Surrogate-model predictions for known or invented materials (not simulated directly).

| compound | method | remark | ΔE_form [eV/atom] |
|---|---|---|---|
| W39Ta28B26Si7 glass | ML-r2SCAN | a learned potential made the glass | -0.06 |
| amorphous Sb42Si23Ge7Se28 | ML-r2SCAN+rVV10 | a learned potential made the glass | -0.02 |
| amorphous Si0.36C0.56H0.08 (2.506 g/cc) | ML-r2SCAN+rVV10 | a learned potential made the glass | 0.33 |
| amorphous GeO2/SnO2-doped ZnO (11 mol% GeO2 and 5 mol% SnO2) | ML-r2SCAN+rVV10 | a learned potential made the glass | -1.60 |
| amorphous Al2O3-ZrO2-Ta2O5 (molar ratio 40.6:55.1:4.3) | ML-r2SCAN+rVV10 | a learned potential made the glass | -3.39 |
| Ni65Y35 glass | ML-r2SCAN | a learned potential made the glass | -0.26 |
| amorphous TiO2-La2O3 (molar ratio 70.1:29.9) | ML-r2SCAN+rVV10 | a learned potential made the glass | -3.60 |
| amorphous Nb2O5-Sc2O3 (molar ratio 53:47) | ML-r2SCAN+rVV10 | a learned potential made the glass | -3.27 |
| Zr92Zn8 glass (3.203 g/cc) | ML-r2SCAN+rVV10 | a learned potential made the glass | 0.28 |
| amorphous ZrO2-Ta2O5-Nb2O5 (molar ratio 72.6:22.9:4.5) | ML-r2SCAN+rVV10 | a learned potential made the glass | -3.36 |
| amorphous Ta2O5-Al2O3-HfO2 (molar ratio 30.2:24.8:45) | ML-r2SCAN+rVV10 | a learned potential made the glass | -3.28 |
| amorphous Nb59N41 (1.868 g/cc) | ML-r2SCAN+rVV10 | a learned potential made the glass | -0.79 |